ML-r2SCAN+rVV10 gives Pb(111)/LiYF4(101) (remark: this method failed a lab check) a work of adhesion Wad (at most 2γ_metal) of 0.265 J/m^2.
ML-r²SCAN gives Sc6Rh5Al7 in P63/mcm, hexagonal a −ε′/ε″ (633 nm) of 0.14.